Na$_3$NbS$_4$ in I$\bar{4}$3m by ML-hybrid DFT (HSE06) => α$_{el}$ 23 Å³ per formula unit
DySI in Pmmn by ML-r2SCAN and r2SCAN+rVV10 => α$_{el}$ 13 Å³ per formula unit
Cu$_{10}$SiP$_2$Se$_2$O$_{10}$ in I4 by ML-hybrid DFT (HSE06) => α$_{el}$ 41 Å³ per formula unit
Te(C2O4)(OH)2 in C2/c by ML-DFT (r2SCAN) => α$_{el}$ 13 Å³ per formula unit
Ta2RuPdSn2 in Pm by ML-DFT (r2SCAN) => α$_{el}$ 24 Å³ per formula unit
CaBi$_2$O$_4$ in C2/m by ML-hybrid DFT (HSE06) => α$_{el}$ 15 Å³ per formula unit
CsCdBr3 in P3121 by ML-r2SCAN and r2SCAN+rVV10 => α$_{el}$ 18 Å³ per formula unit
LiKSO$_4$ in P2$_1$/c by ML-hybrid DFT (HSE06) => α$_{el}$ 6.4 Å³ per formula unit
Ra$_2$Nb$_6$O$_{17}$ in I$\bar{4}$3m by ML-DFT (r2SCAN) => α$_{el}$ 52 Å³ per formula unit
Sn$_2$V$_4$O$_9$ in P$\bar{3}$c1 by ML-hybrid DFT (HSE06) => α$_{el}$ 29 Å³ per formula unit
NaGdZnTe$_3$ in Cmcm by ML-hybrid DFT (HSE06) => α$_{el}$ 29 Å³ per formula unit
Be2In2Te5 in P-3m1 by ML-r2SCAN and r2SCAN+rVV10 => α$_{el}$ 47 Å³ per formula unit